- β-Al0.25In0.25Ga1.5O3/β-Al1.5In0.25Ga0.25O3 on β-Al1.25Ga0.75O3(010): an ML model of a dielectric-dependent hybrid with spin–orbit coupling (remark: this method failed a lab check) CBO (β-Al1.5In0.25Ga0.25O3 relative to β-Al0.25In0.25Ga1.5O3) 1.0 eV
- KNbO3/AgNbO3 on NdScO3(001): an ML model of a dielectric-dependent hybrid with spin–orbit coupling (remark: this method failed a lab check) CBO (AgNbO3 relative to KNbO3) 0.0 eV
- BiLuO3/KNbO3 heterostructure, coherently strained to (001)-oriented BaSnO3: an ML model of a dielectric-dependent hybrid with spin–orbit coupling (remark: this method failed a lab check) CBO (KNbO3 relative to BiLuO3) -1.5 eV
- β-Al1.5Ga0.5O3/β-AlGaO3 on β-Ga2O3(−201): an ML model of a dielectric-dependent hybrid with spin–orbit coupling (remark: this method failed a lab check) CBO (β-AlGaO3 relative to β-Al1.5Ga0.5O3) -0.4 eV
- Sr0.5Ba0.5HfO3/Y0.5La0.5LuO3 heterostructure, coherently strained to (001)-oriented SrTiO3: an ML model of a dielectric-dependent hybrid with spin–orbit coupling (remark: this method failed a lab check) CBO (La0.5Y0.5LuO3 relative to Ba0.5Sr0.5HfO3) 1.5 eV
- β-AlGaO3/β-Al1.5In0.25Ga0.25O3 heterostructure, coherently strained to (−201)-oriented β-In0.25Ga1.75O3: an ML model of a dielectric-dependent hybrid with spin–orbit coupling (remark: this method failed a lab check) CBO (β-Al1.5In0.25Ga0.25O3 relative to β-AlGaO3) 0.2 eV
- PbHfO3/LaSc0.75Al0.25O3 heterostructure, coherently strained to (001)-oriented SrTiO3: an ML model of a dielectric-dependent hybrid with spin–orbit coupling (remark: this method failed a lab check) CBO (LaAl0.25Sc0.75O3 relative to PbHfO3) 2.4 eV
- AgNb0.75Ta0.25O3/PbZrO3 heterostructure, coherently strained to (001)-oriented KNbO3: an ML model of a dielectric-dependent hybrid with spin–orbit coupling (remark: this method failed a lab check) CBO (PbZrO3 relative to AgTa0.25Nb0.75O3) 0.9 eV